Output of a DFT surrogate for real and hypothetical materials (not simulated directly).

intermetallic Sr$_2$AlPd$_4$Ga$_3$ [P-4m2] | ML-r2SCAN | intensity reflection coefficient at 550 nm 71.0 %
Y$_2$ScZr$_3$C$_6$ (yttrium scandium zirconium carbide) [C2/m] | ML-r2SCAN | intensity reflection coefficient at 550 nm 42.2 %
Rb9Ra2EuTeO9 [Fm-3m] | ML-r2SCAN | intensity reflection coefficient at 550 nm 9.1 %
intermetallic BaPd$_2$Ag$_4$ [I4/mmm] | ML-r2SCAN | intensity reflection coefficient at 550 nm 50.0 %
Al2 Au12 Ga25 Sc18 Zn3 [P2$_1$/c] | ML-r2SCAN | intensity reflection coefficient at 550 nm 56.3 %
intermetallic YRh [Cmcm] | ML-r2SCAN | intensity reflection coefficient at 550 nm 58.2 %
Sr2CuPd3Zn4 [P-4m2] | ML-r2SCAN | intensity reflection coefficient at 550 nm 67.5 %
CoNi2Ir [R-3m] | ML-r2SCAN | intensity reflection coefficient at 550 nm 68.6 %
Na$_2$BaHgSb$_2$ (sodium barium mercury antimonide) [Pmc2$_1$] | ML-r²SCAN+rVV10 | intensity reflection coefficient at 550 nm 43.5 %
Au9 Bi2 Ca7 Ga7 Tl1 Zn14 [I4mm] | ML-r2SCAN | intensity reflection coefficient at 550 nm 62.2 %
O3 P1 S3 Y8 [R-3m] | ML-r2SCAN | intensity reflection coefficient at 550 nm 49.6 %
Y5AgZn2 [I4/mcm] | ML-r2SCAN | intensity reflection coefficient at 550 nm 58.7 %
CsBa4Si5 [Pmmn] | ML-r2SCAN | intensity reflection coefficient at 550 nm 35.7 %
Au$_{12}$GaSb$_3$ (gold gallium antimonide) [P4/mmm] | ML-r2SCAN | intensity reflection coefficient at 550 nm 67.5 %
intermetallic ZrVCu$_2$ [P4/mmm] | ML-r2SCAN | intensity reflection coefficient at 550 nm 52.1 %
intermetallic Nd$_5$Tc$_2$Be$_6$ [R-3m] | ML-r2SCAN | intensity reflection coefficient at 550 nm 57.0 %
intermetallic Zn$_7$GaRuW$_7$ [Fmmm] | ML-r2SCAN | intensity reflection coefficient at 550 nm 56.0 %
intermetallic BaMgHf$_2$ [R-3m] | ML-r2SCAN | intensity reflection coefficient at 550 nm 55.3 %
P1 Rh2 Sb1 [Pmn2$_1$] | ML-r2SCAN | intensity reflection coefficient at 550 nm 50.1 %
Te5Bi [C2/m] | ML-r2SCAN | intensity reflection coefficient at 550 nm 82.7 %
Sr2Pd2Sn [Fdd2] | ML-r2SCAN | intensity reflection coefficient at 550 nm 55.0 %
intermetallic LaHf$_2$Ga [Cmcm] | ML-r2SCAN | intensity reflection coefficient at 550 nm 54.1 %
La$_2$PtGe (lanthanum platinum germanide) [P2$_1$/m] | ML-r2SCAN | intensity reflection coefficient at 550 nm 46.2 %
intermetallic PdAu$_8$Pt$_2$ [C2/m] | ML-r2SCAN | intensity reflection coefficient at 550 nm 59.4 %
Cu3 Mg2 Ni1 Sc1 Sn4 Zr4 [R3m] | ML-r2SCAN | intensity reflection coefficient at 550 nm 49.4 %
Zr$_8$Sb (zirconium antimonide) [I4/mmm] | ML-r2SCAN | intensity reflection coefficient at 550 nm 54.8 %
Cu$_2$O$_3$ (copper oxide) [Cmmm] | ML-r2SCAN | intensity reflection coefficient at 550 nm 48.7 %
Ba3SrCa4 [Immm] | ML-r2SCAN | intensity reflection coefficient at 550 nm 61.4 %
Nb3PdAu [I4mm] | ML-r2SCAN | intensity reflection coefficient at 550 nm 57.4 %
intermetallic Ta$_4$Ti [I4/mmm] | ML-r2SCAN | intensity reflection coefficient at 550 nm 41.4 %
Sr$_3$Au$_2$Zn$_2$Si$_4$ (strontium gold zinc silicide) [Immm] | ML-r2SCAN | intensity reflection coefficient at 550 nm 41.8 %
intermetallic ScRhSn$_2$ [R-3m] | ML-r2SCAN | intensity reflection coefficient at 550 nm 51.7 %